Estimates, from a fitted model

Columns: ML-estimated H_V [GPa]; ML-estimated enthalpy of formation from the elements [eV/at.]; ML-estimated volume modulus [GPa]; ML-estimated shear modulus μ [GPa]; ML-estimated average atomic volume [Å³]
Bi2S3Te2Tl2, 0.54 -0.32 35 17 29
GeVW, 8.4 -0.23 220 120 14.4
Nb1.47Mn1.53, 7.6 -0.14 160 90 14.4
CoSn2Y2, 4.72 -0.70 80 46 23
Ti0.6Zr0.4C, 26.3 -0.99 230 180 11.6
CrFeMnCoIr, 3.10 -0.16 180 100 12.6
BGa12Na3PrRu3, 5.1 -0.34 80 47 17.4
Sb12Se, 0.97 -0.04 40 20 30
Pt0.9Hf0.1, 2.25 -0.46 270 90 15.4
hexagonal C2CrCu [P63/mmc], 8.9 0.23 160 72 9.9
La0.1Y0.9, 0.56 -0.08 40 23 33
Ce3ZrFe8Ge8, 6.7 -0.50 120 59 16.6
BaTe6, 0.83 -0.55 20 13 36
CeNi2Pt2, 4.22 -0.63 160 62 16.2
cubic Ti3W7 [Im-3m], 7.1 -0.06 240 100 16.1
hexagonal BHf5Si3 [P63/mcm], 13.1 -0.88 160 110 16.6